Provenance: each value below was estimated by a machine-learned model emulating the named method, and none was calculated or measured. Some random noise has been added.

The estimated r2SCAN meta-GGA relaxed separation work for the interface between NiAl(110) and V2C(111) containing 1/4 ML of hydrogen (remark: not checked against measurements) is 2.05 J/m^2.
Going by estimated HSE06 hybrid DFT, the binding energy (positive if they attract) (between neutral defects) for Au on Zr's site next to interstitial Li in HfZrO4 (Pc, an ordered alloy) should be about 4.6 eV.
In the case of the Bi(0001)/YOF(0001) interface with a sheet density of 2.7e14 carbon atoms per cm² (remark: not checked against measurements), the relaxed work of separation (impurity left on the energetically preferred surface) from estimated r2SCAN meta-GGA is about 0.0 J/m^2.
The short answer is that the estimated HSE06 hybrid DFT interstitial trapping energy (energy before capture minus energy after, neutral charge states throughout) for the Cr_i defect held at a vacancy with four Bi on neighbouring lattice sites in diamond-cubic Ge (Fd-3m) is about 1.2 eV.
Estimated r2SCAN meta-GGA film-substrate work of separation (including relaxation, with the impurity remaining on the surface where it is more stable) for an overlayer of Pb(001) on WSi2(110) with 1.3e15 phosphorus atoms per square centimetre at the buried interface (remark: not checked against measurements): 0.7 J/m^2.
Note that the estimated HSE06 hybrid DFT binding energy Eb (isolated defects minus complex) for neutral pair from neutral constituents for an interstitial zirconium atom complexed with phosphorus at the tellurium position (Zrᵢ–P_Te) in cubic cadmium telluride is 2.5 eV.
With estimated HSE06 hybrid DFT, the binding energy of the complex (isolated defects minus complex) for neutral defects for a defect pair of an interstitial Co atom and a substitutional Fe impurity (Coᵢ–Fe_Ge) in diamond-cubic germanium (#227) is 1.1 eV.
